Approximate values from a learned model for materials that may not exist (not calculations):

- BaO–SiO₂–La₂O₃ glass (62.3 mol% BaO, 28.4 mol% SiO₂, 9.3 mol% La₂O₃): ML-r2SCAN+rVV10 (remark: a learned potential made the glass) Young's modulus 50 GPa
- Al₀.₄₃₇₅Ga₀.₅₆₂₅As₀.₇₅P₀.₂₅/Ge heterojunction (substrate: GaAs(001)): ML-HSE06 + spin-orbit coupling (remark: this method failed a lab check) VBO (first layer relative to the second layer) -0.9 eV
- Sn8Ni7Ru2Co7In8 (space group P-4m2), (211) surface: ML-RPBE E_ads(O) from RPBE 0.1 eV
- ZrO₂–La₂O₃–SiO₂ glass (69.8 mol% ZrO₂, 16.3 mol% La₂O₃, 14 mol% SiO₂): ML-r2SCAN+rVV10 (remark: a learned potential made the glass) Young's modulus 109 GPa
- Ag (space group Fm-3m), dilute Ge solute: ML-DFT-r2SCAN solution energy relative to the elemental solute 0.5 eV
- Ba (110)/fluorite-type ThO₂ (111) stack: ML-r2SCAN+rVV10 with HSE06 band edges n-type SBH 1.0 eV
- SbAsOSeS (space group P2₁): ML-DFT-HSE06 electronic contribution to the dielectric constant 6.4
- Cu (110) on a CsGeI₃ (112̄0) substrate: ML-r2SCAN+rVV10 with HSE06 band edges (remark: this method failed a lab check) n-type SBH 0.7 eV
- Y₄Ir₇Mg₆(111) surface (space group Im3̄m): ML-DFT-r2SCAN γ_surf 1.4 J m-2
- amorphous SiO₂–HfO₂ dielectric stack incorporating a layer of Ac–Eu–O with cation fractions of 75% Ac and 25% Eu: ML-DFT-r2SCAN (remark: a learned potential made the glass; this method failed a lab check; the HfO2 is largely crystalline) ΔV_th -0.59 V
- Fe₆Pd (space group I4/mmm): ML-DFT-PBEsol bulk resistivity at room temperature 7 μΩ-cm
- amorphous Nb₀.₆Si₀.₄O₁.₆₇N₀.₄₂ on an InGaAs₂ substrate: ML-r2SCAN with hybrid band edges (remark: a learned potential made the glass; this method failed a lab check) conduction band offset (barrier for electrons) 1.6 eV
- interface between Hf₂Ni and ZnS (001): ML-r2SCAN with HSE06 band edges (remark: this method failed a lab check) n-type SBH 1.0 eV
- Sr in the Pt matrix (T = 850 K): ML-DFT-r2SCAN free energy of solute segregation to grain boundaries -1.5 eV
- Tl₄SiS₄(111̄) surface (space group Cc): ML-DFT-r2SCAN γ_surf 0.1 J m-2
- Cmcm SrSn(010) on I41/a BaWO4(001): ML-r2SCAN+rVV10 with HSE06 band edges (remark: this method failed a lab check) n-type SBH 0.6 eV
- TaV₅Si₂(112) surface (space group P4̄m2): ML-DFT-r2SCAN workfunction 3.9 eV
- SrGeSe₂(100) surface (space group P2₁/c), from the bulk band edges: ML-r2SCAN+rVV10 valence band maximum below the vacuum level 5.2 eV
- PtAl₂ (space group Cmmm): ML-DFT-r2SCAN plasma frequency ω_p 6.9 eV
- AgSbO3/KTaO3 on SrTiO3(001): an ML model of a dielectric-dependent hybrid + spin-orbit coupling (remark: this method failed a lab check) VBO (first layer relative to the second layer) 0.9 eV
- Sc in the Cu matrix (T = 550 K): ML-DFT-r2SCAN free energy of solute segregation to grain boundaries -0.8 eV
- Ba₂CuWO₆ (space group I4/m): ML-r2SCAN and HSE06 electronic contribution to the dielectric constant 4.5
- amorphous SiO₂–HfO₂ dielectric stack incorporating a layer of Y–Ge–O with cation fractions of 75% Y and 25% Ge: ML-DFT-r2SCAN (remark: a learned potential made the glass; this method failed a lab check; the HfO2 is largely crystalline) ΔV_th -0.31 V
- Cu₂Zr₂O₅ (space group P1̄): ML-DFT-r2SCAN predicted bandgap 1.4 eV
- La3C2Pt (space group P-3m1): ML-DFT-r2SCAN shear elastic modulus 28 GPa
- HfV₆Rh (space group P2₁/m): ML-DFT-r2SCAN compression modulus 173 GPa
- Zn₁₅O₁₆ (space group R3̄m): ML-r2SCAN+U heat of formation -1.5 eV atom⁻¹
- Cr (space group Im-3m), dilute Zr solute: ML-DFT-r2SCAN solution energy relative to the elemental solute 1.8 eV
- CaCeFe₃Ni₃(0001) surface (space group R3̄m): an ML model of the study of adsorption in HSE06+D4 (starting from r2SCAN+rVV10's structures) HSE06+D4 adsorption energy of sulfur -3.1 eV
- La₀.₅Bi₀.₅Ga₀.₅In₀.₅O₃/KTaₓNb₁₋ₓO₃ (x = 0.5) heterojunction (substrate: SrZr₀.₅Hf₀.₅O₃(001)): an ML model of a dielectric-dependent hybrid + spin-orbit coupling (remark: this method failed a lab check) CBO (second layer relative to the first layer) -1.2 eV
- CaZrO₃ (space group Pm3̄m): ML-DFT-r2SCAN static relative permittivity 96
- MnW(VO₄)₂ (space group P2₁/m): ML-r2SCAN+U electron effective mass 5 m0